Estimated by a model fitted to DFT

compound; symmetry; system; method; remark; result
α-Al2O3; R-3c; Hf_Al-Y_Al complex; surrogate HSE06; shallow levels aren't counted; location of ε(+1/0) above the valence band edge 6.46 eV
monoclinic ZrO2; -; yttrium on the zirconium site beside an arsenic atom occupying a zirconium site; estimated HSE06; shallow levels aren't counted; 0/-2 ionization level above the VBM 3.38 eV
monoclinic HfO2; P21/c; B at a Hf site next to W on the Hf site; ML-predicted HSE06; shallow levels aren't counted; +3/+2 level relative to the VBM 0.23 eV
alpha-quartz GeO2; P3121; complex of a P atom occupying a Ge site and interstitial Fe; ML-HSE06; shallow levels aren't counted; +2/+1 charge-state transition energy above the VBM 2.87 eV
Si-I; -; single Mn interstitial directly beside a single Ni interstitial; estimated HSE06; shallow levels aren't counted; E(+1/0) − E_VBM 0.94 eV
4H-SiC; -; Ag on C's site next to Al on Si's site; ML-estimated HSE06; shallow levels aren't counted; position of the 0/-1 level above the VBM 1.52 eV
zinc-blende GaAs; F-43m; H interstitial beside substitutional Ag on the Ga sublattice; ML-estimated HSE06; shallow levels aren't counted; thermodynamic 0/-1 level above the valence band 0.2 eV
β-Ga2O3; -; nearest-neighbour pair of one Te atom in place of a host O atom and Cu at an interstitial site; estimated HSE06; shallow levels aren't counted; thermodynamic +2/+1 level above the valence band 1.92 eV